Machine-learning estimates, not calculations

When LaNi$_{2}$(100) [Fd$\bar{3}$m] on top of Bi$_{2}$TeO$_{6}$(010) [Cmce] is calculated with surrogate r2SCAN+rVV10 (remark: this method failed a lab check: work of separation), the separation work is 3.54 J/m².
We ran surrogate r2SCAN+rVV10 on Cu(111) on VC(001) (rock salt structure) (remark: this method has passed no lab check, and failed one on pairs that react) and found that its ideal work of separation (W$_{sep}$) is 2.45 J/m².
We ran surrogate r2SCAN+rVV10 on Ge$_{2}$As$_{2}$Te$_{5}$(0001) [P$\bar{3}$m1] on top of Ba$_{2}$ZrO$_{4}$(001) [I4/mmm] and found that its separation work is 0.36 J/m².
When TlBr(110) [Pm$\bar{3}$m] on top of YNiBi(110) [F$\bar{4}$3m] is calculated with surrogate r2SCAN+rVV10, the separation work is 1.03 J/m².
When ZrRh$_{3}$(111) [Pm$\bar{3}$m] on top of SrPd$_{2}$(111) [Fd$\bar{3}$m] is calculated with surrogate r2SCAN+rVV10, the separation work is 2.91 J/m².
When Cmcm ScGe2(010) on R-3m MgCN2(01-12) is calculated with surrogate r2SCAN+rVV10 (remark: this method failed a lab check: work of separation), the separation work is 0.94 J/m².
We ran surrogate r2SCAN+rVV10 on TaSi$_{2}$(10$\bar{1}$0) [P6$_{4}$22] on top of ZrOS(110) [P2$_{1}$3] (remark: this method failed a lab check: work of separation) and found that its separation work is 1.66 J/m².
When CaCl$_{2}$(110) [Pnnm] on top of CsHgF$_{3}$(110) [Pm$\bar{3}$m] is calculated with surrogate r2SCAN+rVV10, the separation work is 0.63 J/m².
We ran surrogate r2SCAN+rVV10 on YNi$_{2}$(110) [Fd$\bar{3}$m] on top of Cu$_{3}$Au(110) [Pm$\bar{3}$m] and found that its separation work is 3.76 J/m².
We ran surrogate r2SCAN+rVV10 on HfSiS(001) [P4/nmm] on top of PdTe(0001) [P6$_{3}$/mmc] and found that its separation work is 0.96 J/m².
When PdCu$_{3}$(100) [Pm$\bar{3}$m] on top of ZnCr$_{2}$O$_{4}$(100) [Fd$\bar{3}$m] is calculated with surrogate r2SCAN+rVV10 (remark: this method failed a lab check: work of separation), the separation work is 2.09 J/m².
We ran surrogate r2SCAN+rVV10 on P63/mmc Ti3AlC2(0001) on Fd-3m HfMo2(100) and found that its separation work is 4.18 J/m².
When In(001) [I4/mmm] on top of SrNb$_{4}$O$_{6}$(001) [P4/mmm] is calculated with surrogate r2SCAN+rVV10, the separation work is 0.88 J/m².
We ran surrogate r2SCAN+rVV10 on Pca21 ZrO2(210) on P-3m1 MgBe2N2(0001) and found that its separation work is 1.33 J/m².
We ran surrogate r2SCAN+rVV10 on TiC(100) [Fm$\bar{3}$m] on top of SrMg$_{2}$Bi$_{2}$(10$\bar{1}$1) [P$\bar{3}$m1] (remark: this method failed a lab check: work of separation) and found that its separation work is 0.84 J/m².
We ran surrogate r2SCAN+rVV10 on the Pb(111)/Al-terminated LiAlO$_{2}$(101) (γ-LiAlO2 type) interface (remark: this method failed a lab check: a work of adhesion's change between two substrates) and found that its ideal work of separation (W$_{sep}$) is 0.59 J/m².